According to ML-DFT-r2SCAN, CuSbRhSe4 (space group Imma) has an interband ε2 (1.25 eV) of 8.7. According to ML-DFT-r2SCAN, monoclinic MgAl2Ge2CuZn2 (space group Pc) has an interband ε2 (1.25 eV) of 27.0. At the ML-r2SCAN+rVV10 level, monoclinic SrSc10Ga6Sn5Sb2 (space group Cm) shows an interband ε2 (1.25 eV) of 26.0. According to ML-DFT-r2SCAN, Sn3Zn3O (space group Fd-3m) has an interband ε2 (1.25 eV) of 36.3. At the ML-DFT-r2SCAN level, Nb2Ni2In (space group P4/mbm) shows an interband ε2 (1.25 eV) of 36.9. According to ML-DFT-r2SCAN, tetragonal Co4Pd4Pt (space group I4/mmm) has an interband ε2 (1.25 eV) of 40.6. According to ML-r2SCAN+rVV10, Ba4La3DyTe8 (space group R-3m) has an interband ε2 (1.25 eV) of 1.51. At the ML-DFT-r2SCAN level, hexagonal YbRhC (space group P-6m2) shows an interband ε2 (1.25 eV) of 18.7. At the ML-DFT-r2SCAN level, Ba5Hf3Ti2Ga2As3 (space group C2) shows an interband ε2 (1.25 eV) of 15.9. According to ML-DFT-r2SCAN, MgFeAl2 (space group C2) has an interband ε2 (1.25 eV) of 34.2. At the ML-DFT-r2SCAN level, hexagonal Sc6MnSb2 (space group P-62m) shows an interband ε2 (1.25 eV) of 25.6. At the ML-DFT-r2SCAN level, tetragonal YMg2MnNi3Pd5 (space group P4/mmm) shows an interband ε2 (1.25 eV) of 28.1. At the ML-DFT-r2SCAN level, orthorhombic Y6NiIr (space group Pmc2_1) shows an interband ε2 (1.25 eV) of 26.0. At the ML-DFT-r2SCAN level, hexagonal Si3NiPd2In3 (space group P-62m) shows an interband ε2 (1.25 eV) of 39.0. According to ML-DFT-r2SCAN, monoclinic Hf3Sc2Sb2 (space group C2/m) has an interband ε2 (1.25 eV) of 24.4. According to ML-DFT-r2SCAN, orthorhombic LaPd3In (space group Imma) has an interband ε2 (1.25 eV) of 24.6. At the ML-DFT-r2SCAN level, orthorhombic Ca3Mg2Au2Si4 (space group Immm) shows an interband ε2 (1.25 eV) of 11.0. According to ML-DFT-r2SCAN, tetragonal Zr2Pt4AlSi3 (space group P-4m2) has an interband ε2 (1.25 eV) of 21.0. According to ML-DFT-r2SCAN, Nb3Mo3Ir2W5 (space group P-42m) has an interband ε2 (1.25 eV) of 46.7. At the ML-r2SCAN+rVV10 level, monoclinic Y4B4Br5 (space group C2/m) shows an interband ε2 (1.25 eV) of 0.97. At the ML-r2SCAN+rVV10 level, La4Sb2AsS (space group P2/m) shows an interband ε2 (1.25 eV) of 2.37. At the ML-DFT-r2SCAN level, Ta2Fe3Ge2Pt4 (space group P3) shows an interband ε2 (1.25 eV) of 30.2. According to ML-DFT-r2SCAN, Ba3LiAl3Cu11Si6 (space group P4/nmm) has an interband ε2 (1.25 eV) of 18.4. At the ML-DFT-r2SCAN level, Mg2NbIn4 (space group I4/mmm) shows an interband ε2 (1.25 eV) of 14.9. According to ML-DFT-r2SCAN, tetragonal La2VAl7 (space group P-4m2) has an interband ε2 (1.25 eV) of 35.7. At the ML-DFT-r2SCAN level, hexagonal Hf3CuGe2 (space group P-62m) shows an interband ε2 (1.25 eV) of 20.3. At the ML-DFT-r2SCAN level, monoclinic LaNi3Si2 (space group C2/m) shows an interband ε2 (1.25 eV) of 26.8. According to ML-r2SCAN+rVV10, orthorhombic Sc6SbAsF4 (space group Immm) has an interband ε2 (1.25 eV) of 10.8. According to ML-DFT-r2SCAN, Tb3Ag4As4 (space group Immm) has an interband ε2 (1.25 eV) of 10.7. According to ML-DFT-r2SCAN, monoclinic Au5SeF2 (space group Cm) has an interband ε2 (1.25 eV) of 8.4. At the ML-DFT-r2SCAN level, orthorhombic Ca3Ba4Sn2 (space group Pmm2) shows an interband ε2 (1.25 eV) of 16.7. At the ML-DFT-r2SCAN level, cubic SrScAl4 (space group F-43m) shows an interband ε2 (1.25 eV) of 23.1.